Values estimated by a neural network (not calculations).

Compound	Space group	Theory	Interband ε2 (5 eV)
Al12 Rh7 Sc2	No. 174	ML-r2SCAN	8.6
La2MnScSe5	Cmc21	ML-r2SCAN	9.5
Sc3Nb8Al2MoRu	P-43m	ML-r2SCAN	10.3
In2PTe	P4/mmm	ML-r²SCAN+rVV10	7.48